Calculated results with some random noise added

Within approximate HSE06, a complex of C at a site normally held by O and Nb occupying one Hf site at nearest-neighbour separation in monoclinic HfO2 (remark: C_O–Nb_Hf(+5) may not be converged) is found to have a ε(+5/+4) measured down from the conduction band edge of 3.69 eV.